## Li8N2Se (space group I41md), carbon-for-nitrogen substitution
ML-r²SCAN with HSE06 band edges results
remark: further charges may be stable
(-/0) acceptor level above the valence band: 2.10 eV

## P (phosphorus) (space group Cmce), oxygen on a lattice site
ML-HSE06 results
remark: further charges may be stable
(-/0) acceptor level above the valence band: 0.07 eV

## ScInTe3 (space group Cmc21), silver-for-scandium substitution
ML-r²SCAN+rVV10 with HSE06 band edges results
remark: further charges may be stable
(-/0) acceptor level above the valence band: 0.08 eV

## CdS (cadmium sulphide) (space group F-43m), nitrogen-for-sulfur substitution
ML-r²SCAN with HSE06 band edges results
remark: further charges may be stable
(-/0) acceptor level above the valence band: 0.67 eV

## BeSiAsP (space group Cc), polonium-for-phosphorus substitution
ML-r²SCAN with HSE06 band edges results
remark: further charges may be stable
(-/0) acceptor level above the valence band: 1.75 eV

## MgCdTeS (space group R3m), S vacancy
ML-DD-RSH-CAM results
remark: further charges may be stable
(-/0) acceptor level above the valence band: 1.93 eV

## AlZnGaO4 (space group Imma), Zn on Ga's site
ML-DD-RSH-CAM results
remark: further charges may be stable
(-/0) acceptor level above the valence band: 2.00 eV

## Nb2S9 (space group P-1), nitrogen-for-sulfur substitution
ML-HSE06 results
remark: further charges may be stable
(-/0) acceptor level above the valence band: 0.93 eV

## Y3Ga3Te4Se2 (space group C2), chlorine-for-selenium substitution
ML-HSE06 results
remark: further charges may be stable
(-/0) acceptor level above the valence band: 0.82 eV

## HgZn3Se4 (space group Pmn21), lithium-for-zinc substitution
ML-HSE06 results
remark: further charges may be stable
(-/0) acceptor level above the valence band: 0.04 eV

## Cs4Li3MgSbTe3 (space group C2/m), Te on Cs's site
ML-r²SCAN+rVV10 with HSE06 band edges results
remark: further charges may be stable
(-/0) acceptor level above the valence band: 0.90 eV

## Y2WO6 (yttrium oxytungstate) (space group P212121), niobium-for-tungsten substitution
ML-HSE06 results
remark: further charges may be stable
(-/0) acceptor level above the valence band: 1.16 eV

## Sr2SnO4 (strontium orthostannate) (space group I4/mmm), carbon-for-oxygen substitution
ML-HSE06 results
remark: further charges may be stable
(-/0) acceptor level above the valence band: 2.90 eV

## CuCd2AlS4 (space group I-42m), sulfur-site vacancy
ML-DD-RSH-CAM results
remark: further charges may be stable
(-/0) acceptor level above the valence band: 3.10 eV

## AlSe4 (space group C2/c), oxygen-for-selenium substitution
ML-HSE06 results
remark: further charges may be stable
(-/0) acceptor level above the valence band: 0.94 eV

## SrGaTaO5 (space group C2/c), N on O's site
ML-DD-RSH-CAM results
remark: further charges may be stable
(-/0) acceptor level above the valence band: 3.19 eV